Properties predicted by machine learning for possibly hypothetical materials (not simulated directly):

AgHg$_{2}$AlSe$_{4}$ [I$\bar{4}$2m, No. 121], samarium dopant on a silver site by ML-r2SCAN with HSE06 band edges (remark: further charges may be stable; 4f levels left out) -> trap level E$_{t}$ − E$_{v}$ (0/+1) 0.99 eV
Hg2GeO4 [Fddd], Sb on Ge's site by ML-r2SCAN+rVV10 with HSE06 band edges (remark: further charges may be stable) -> trap level E$_{t}$ − E$_{v}$ (0/+1) 2.26 eV